Estimates for ideal, clean interfaces

| Crystal | Method | Remark | Result |
|---|---|---|---|
| TaSe3(001) grown on Cu(100) | ML-predicted r2SCAN+rVV10 | - | work of separation per unit area 1.5 J/m^2 |
| NbAs(001) grown on BaI2(100) | ML-predicted r2SCAN+rVV10 | this method failed a lab check: work of separation | work of separation per unit area 0.8 J/m^2 |
| bcc W(111) grown on CuMnAs(001) | ML-predicted r2SCAN+rVV10 | - | work of separation per unit area 4.3 J/m^2 |
| NbPd3(112) grown on Zn2PN3(100) | ML-predicted r2SCAN+rVV10 | this method failed a lab check: work of separation | work of separation per unit area 2.3 J/m^2 |
| Ta(111) grown on Sn(110) | ML-predicted r2SCAN+rVV10 | - | work of separation per unit area 3.4 J/m^2 |
| Pnma PdGe(011) on C2/c Ta2O5(100) | ML-predicted r2SCAN+rVV10 | this method failed a lab check: work of separation | work of separation per unit area 0.7 J/m^2 |
| ZnO(11-20) grown on YTaO4(001) | ML-predicted r2SCAN+rVV10 | - | work of separation per unit area 2 J/m^2 |
| Cu(100) grown on K2Te(111) | ML-predicted r2SCAN+rVV10 | this method failed a lab check: work of separation | work of separation per unit area 0.6 J/m^2 |
| IrO2(110) grown on SrIn2O4(001) | ML-predicted r2SCAN+rVV10 | this method failed a lab check: work of separation | work of separation per unit area 1.3 J/m^2 |
| Ag(110) grown on ZrSi2(010) | ML-predicted r2SCAN+rVV10 | - | work of separation per unit area 2.2 J/m^2 |
| Cu(001)–Ga-terminated Ti2GaC(0001) (211 MAX structure) interface | ML-predicted r2SCAN+rVV10 | this method has passed no lab check, and failed one on pairs that react | interface separation energy 3.2 J/m^2 |
| Mo(110) grown on ScPtSb(110) | ML-predicted r2SCAN+rVV10 | this method failed a lab check: work of separation | work of separation per unit area 3.6 J/m^2 |
| TaIrTe4(001) grown on BiCuS2(001) | ML-predicted r2SCAN+rVV10 | this method failed a lab check: work of separation | work of separation per unit area 0.4 J/m^2 |
| AlTi4N3(0001) grown on Co2FeGa(100) | ML-predicted r2SCAN+rVV10 | - | work of separation per unit area 4.8 J/m^2 |
| SnO2(110) grown on Na2PtO2(010) | ML-predicted r2SCAN+rVV10 | - | work of separation per unit area 1.1 J/m^2 |
| R-3m RbTmS2(0001) on I4/mmm Sr4As2O(110) | ML-predicted r2SCAN+rVV10 | - | work of separation per unit area 0.7 J/m^2 |
| NbIr(100) grown on WS2(0001) | ML-predicted r2SCAN+rVV10 | this method failed a lab check: work of separation | work of separation per unit area 1.7 J/m^2 |
| Re(0001)–ZrSiO4(101) (zircon structure) interface | ML-predicted r2SCAN+rVV10 | this method failed a lab check: a work of adhesion's change between two substrates | interface separation energy 1.3 J/m^2 |
| SrHfO3(101) grown on tetragonal PbTiO3(100) | ML-predicted r2SCAN+rVV10 | - | work of separation per unit area 3 J/m^2 |
| SnS2(0001) grown on Na3P(0001) | ML-predicted r2SCAN+rVV10 | - | work of separation per unit area 0.6 J/m^2 |
| P4/mbm V3B2(100) on Fdd2 Ba3P4(110) | ML-predicted r2SCAN+rVV10 | this method failed a lab check: work of separation | work of separation per unit area 2.9 J/m^2 |
| PtSn(10-10) grown on NbAs(103) | ML-predicted r2SCAN+rVV10 | - | work of separation per unit area 1.3 J/m^2 |
| LaRh2(110) grown on ZrB12(100) | ML-predicted r2SCAN+rVV10 | - | work of separation per unit area 3.6 J/m^2 |
| VNi3(001) grown on Co2B(110) | ML-predicted r2SCAN+rVV10 | - | work of separation per unit area 5.5 J/m^2 |
| I4/mcm Mo5Si3(110) on Fm-3m RbH(110) | ML-predicted r2SCAN+rVV10 | this method failed a lab check: work of separation | work of separation per unit area 1.2 J/m^2 |
| Fm-3m NbN(100) on P63/mmc Er(10-10) | ML-predicted r2SCAN+rVV10 | - | work of separation per unit area 2.9 J/m^2 |
| β-W(110) grown on LiPb(10-11) | ML-predicted r2SCAN+rVV10 | - | work of separation per unit area 2.4 J/m^2 |
| P-62m TaN(10-10) on Fm-3m Ag(100) | ML-predicted r2SCAN+rVV10 | - | work of separation per unit area 2.6 J/m^2 |
| Fe(110) grown on SrSn(010) | ML-predicted r2SCAN+rVV10 | - | work of separation per unit area 1.7 J/m^2 |
| Fm-3m Pd(110) on P-6m2 GaSe(0001) | ML-predicted r2SCAN+rVV10 | this method failed a lab check: work of separation | work of separation per unit area 1.1 J/m^2 |
| Ta2Si(112) grown on TaS2(0001) | ML-predicted r2SCAN+rVV10 | - | work of separation per unit area 2.6 J/m^2 |
| YZn(111) grown on Ba3V2O8(0001) | ML-predicted r2SCAN+rVV10 | this method failed a lab check: work of separation | work of separation per unit area 0.9 J/m^2 |